Properties predicted by machine learning for possibly hypothetical materials (not simulated directly):

Within ML-r²SCAN+rVV10, K<sub>5</sub>PoTeCl [I4/mcm] is found to have an electron density of states mass of 0.3 m_e.

AlInCu<sub>8</sub>Ag<sub>2</sub> [P2<sub>1</sub>/c] was studied in ML-r²SCAN, where its lowest plasmon equals 11 eV.

TiMn<sub>2</sub>Ir [P6<sub>3</sub>/mmc] was studied in ML-r²SCAN, where its resistivity times mean free path along worst axis equals 23 ×10⁻¹⁶ Ω m².

Sm<sub>2</sub>GeO<sub>4</sub>Se [Pbcm] (for T = 300 K) was studied in ML-r²SCAN, where its four phonon percent of heat carrying phonons scattering equals 6.

Sm<sub>2</sub>Zn<sub>3</sub>In<sub>2</sub>S<sub>9</sub> [I4<sub>1</sub>/a] was studied in ML-r²SCAN+rVV10 shifted to the HSE06 gap, where its birefringence at 589 nm equals 0.03.

La2PtCoPd4 [Amm2] was studied in ML-r²SCAN, where its resistivity times mean free path along worst axis equals 41 ×10⁻¹⁶ Ω m².

Ca<sub>4</sub>La<sub>4</sub>Mn<sub>5</sub>Fe<sub>5</sub>Rh<sub>4</sub> [I-4m2] was studied in ML-r²SCAN, where its resistivity times mean free path along best axis equals 31 ×10⁻¹⁶ Ω m².

Within ML-r²SCAN+U+rVV10, Cu<sub>3</sub>P<sub>8</sub>S<sub>6</sub>Cl<sub>3</sub> [Pnma] is found to have a distance to the next conduction band of its spin of 0.0 eV.

Within ML-r²SCAN, La<sub>3</sub>Ti<sub>10</sub>Mn<sub>2</sub>Ga<sub>5</sub>Fe<sub>3</sub> [I4/mmm] is found to have a unscreened plasma energy of free electrons of 2.2 eV.

MgPt(YO<sub>3</sub>)<sub>2</sub> [P1] (for T = 300 K) was studied in ML-r²SCAN, where its tunnelling percent of conductivity equals 5.

W(110) bonded to LaGaO<sub>3</sub>(010) was studied in ML-r²SCAN+rVV10 (remark: this method failed a lab check), where its work of adhesion (at most twice the metal's surface energy) equals 2.8 J/m².

Within ML-r²SCAN, Ca2In5Al [I4/mmm] is found to have a reflectance (650 nm) of 83 %.

Ba2Mg2Co3 [C2/m] was studied in ML-r²SCAN, where its colour CIELAB (L*) equals 77.

LaKMnAs2 [P31m] was studied in ML-r²SCAN, where its size of hydrostatic d equals 2.5 pC/N.

Within ML-r²SCAN + SOC, Li<sub>26</sub>C<sub>10</sub>NClO<sub>14</sub> [I4cm] is found to have a r2SCAN gap with the coupling of 2.1 eV.

Within ML-r²SCAN, YHfN<sub>6</sub> [Pmm2] is found to have an interband ε2 (2 eV) of 2.6.